ML-r2SCAN with HSE06 band edges predicts that Be5Au on Si(111), with segregated In (remark: this method failed a lab check) has a hole barrier of 0.54 eV.
ML-r2SCAN with HSE06 band edges gives the interface between PtGe and GaN(10-10) (remark: this method failed a lab check) a hole barrier of 2.09 eV.
ML-r2SCAN with HSE06 band edges predicts that ScAs on SiGe(001) (remark: this method failed a lab check) has a hole barrier of 0.55 eV.
ML-r2SCAN with HSE06 band edges gives the interface between ZrNi3 and Ge(001) (remark: this method failed a lab check) a hole barrier of 0.19 eV.
ML-r2SCAN with HSE06 band edges gives the interface between Ti5Ge3 and Ge(110) (remark: this method failed a lab check) a hole barrier of 0.11 eV.
ML-r2SCAN with HSE06 band edges gives the interface between TiGa3 and diamond(111) (remark: this method failed a lab check) a hole barrier of 1.19 eV.
ML-r2SCAN with HSE06 band edges predicts that the interface between Ti2Ga and Si(110), with Ag segregated at the interface (remark: this method failed a lab check) has a hole barrier of 0.76 eV.
ML-r2SCAN with HSE06 band edges predicts that MgB2 on AlGaN2(000-1) (remark: this method failed a lab check) has a hole barrier of 2.95 eV.